Sn3Zr on top of a-ZrO2, with 4.5 interfacial O atoms per nm² was studied in ML-r2SCAN (remark: a learned potential made the glass), where its unrelaxed work of separation equals 3.22 J/m².

Within ML-r2SCAN, crystalline TiCo on top of a-HfO2, with 7 interfacial O atoms per nm² (remark: a learned potential made the glass) is found to have a unrelaxed work of separation of 3.67 J/m².